Estimates, from a fitted model

# ML-estimated highest phonon frequency [cm⁻¹]; ML-estimated enthalpy of formation from the elements [eV per atom]; ML-estimated T_m [K]; ML-estimated Debye θ [K]; ML-estimated heat conductivity [W/(m K)]
Sm2CoMo2O8: 730 -2.66 1712 430 2.6
Hf0.91Zr0.09GeO4: 810 -2.93 1923 538 5.9
Mg2As1.87P0.13O7: 1100 -2.21 1442 538 4.6
HfFe3CoGe2: 310 -0.37 1582 369 7.9
La3AlI3: 240 -1.22 1311 169 2.1
MgGe2O5: 880 -2.30 1701 615 7.3
FeMo2Se4: 310 -0.57 1358 259 2.9
RbSiNO: 1200 -1.93 1415 394 3.2
Mo2C0.9N0.1: 730 -0.13 2491 548 19
Rb2NaBr3: 130 -1.97 864 154 1.2
Ce5In3Cl: 210 -0.85 1432 185 1.1
EuNi2Sb2: 230 -0.65 1473 213 16
Rb2Zn0.2Mg0.8F4: 490 -3.31 1091 314 1.4
BiSbTeO2: 420 -0.97 1042 225 1.3
W2Cl7O: 790 -1.14 610 166 1.8
Al2Mo3O12: 1000 -2.37 1274 410 4.6